RbBa4BeTl2In2F20 (C2); ML-r2SCAN shifted to the HSE06 gap; limiting efficiency of a 0.5-micrometre-thick solar cell based on the direct absorption spectrum 3.5 %